Estimated by a model fitted to DFT

1. P63/mcm Nb5N6(0001) on P63/mmc MgMoN2(0001): ML-estimated r2SCAN+rVV10 (remark: this method failed a lab check: work of separation) ideal work of separation 1.43 J m⁻²
2. P4/mmm FeNi(001) on Fm-3m Ca(111): ML-estimated r2SCAN+rVV10 ideal work of separation 2.29 J m⁻²